Q: What does ML-r2SCAN+U give for CrSrRbF6 (Imma)?
A: The estimated E_gap is 3.54 eV.